Machine-learning estimates, not calculations

Calculations on Ca on Al's site next to Mo on Al's site in α-Al2O3 (space group R-3c) with surrogate HSE06 yield a pairing energy (EF at the CBM, energy cost of separating the pair) of -0.56 eV.

With ML-predicted HSE06, we obtain for Ta on Zn's site next to interstitial Be in zinc-blende ZnSe (space group F-43m) a pairing energy (EF at the CBM, energy cost of separating the pair) of 0.56 eV.

Calculations on a nearest-neighbor Hf_In–Ta_In pair in InGaZnO4 (space group P2/m, no. 10) (long-range-ordered alloy) with ML-HSE06 yield a pairing energy (neutral defects, energy cost of separating the pair) of -0.31 eV.

With ML-predicted HSE06, we obtain for a nearest-neighbor Sb_Sn–Se_O pair in rutile SnO2 a pairing energy (Sb_Sn⁺ + Se_O⁰ -> (Sb_Sn-Se_O)⁺, energy cost of separating the pair) of 0.02 eV.

Calculations on a nearest-neighbor Ge_Zn–N_O pair in ZnO with ML-estimated HSE06 yield a pairing energy (Ge_Zn²⁺ + N_O⁻ -> (Ge_Zn-N_O)⁺, energy cost of separating the pair) of 1.9 eV.

With estimated HSE06, we obtain for a nearest-neighbor Al_W–v_W pair in 2H-WSe2 a pairing energy (Al_W⁰ + v_W⁰ -> (Al_W-v_W)⁰, energy cost of separating the pair) of 1.34 eV.

With estimated HSE06, we obtain for a nearest-neighbor Be_i–N_i pair in GaN a pairing energy (neutral defects, energy cost of separating the pair) of 3.25 eV.

With ML-predicted HSE06, we obtain for a nearest-neighbor v_Si–Co_i pair in zinc-blende SiGe (long-range-ordered alloy) a pairing energy (v_Si²⁻ + Co_i⁺ -> (v_Si-Co_i)⁻, energy cost of separating the pair) of 1.66 eV.